# Machine-learning estimates (not simulated directly)

When P on the Si site in Os2Si3 (osmium sesquisilicide) in Pbcn, #60 (under the most favorable growth conditions for the defect) is calculated with ML-r2SCAN with HSE06 band edges (remark: further charges may be stable), the formation energy with Fermi level in mid gap is 0.37 eV.

When N on Zn's site in SrZn2O3 in Immm (in the growth that favours it most) is calculated with ML-r2SCAN with HSE06 band edges (remark: further charges may be stable), the formation energy with Fermi level in mid gap is 3.10 eV.

We ran an ML model of the study of a defect (r2SCAN, against HSE06's band edges) on Ge on the Pu site in PuPb3Na2Se6 in I-4, #82 (remark: further charges may be stable) and found that its defect's formation energy in mid-gap, under the growth that favours it is 0.44 eV.

We ran ML-r2SCAN with HSE06 band edges on Ba vacancy in SrBa(CO3)2 in Pmc21 (in the growth that favours it most) (remark: further charges may be stable) and found that its formation energy with Fermi level in mid gap is -0.45 eV.

When N on S's site in YS5 in C2 (in the growth that favours it most) is calculated with ML-r2SCAN+rVV10 with HSE06 band edges (remark: further charges may be stable), the formation energy with Fermi level in mid gap is 2.75 eV.

When Zn on Al's site in CdAlAsSe in R3m (in the growth that favours it most) is calculated with ML-r2SCAN+rVV10 with HSE06 band edges (remark: further charges may be stable), the formation energy with Fermi level in mid gap is 0.50 eV.

When O on As's site in SrLaAsSe in R3m (in the growth that favours it most) is calculated with ML-r2SCAN+rVV10 with HSE06 band edges (remark: further charges may be stable), the formation energy with Fermi level in mid gap is 0.02 eV.

When P on S's site in Ta2Pd3S8 in Pbam is calculated with an ML model of the study of a defect (r2SCAN, against HSE06's band edges) (remark: further charges may be stable), the defect's formation energy in mid-gap, under the growth that favours it is 1.61 eV.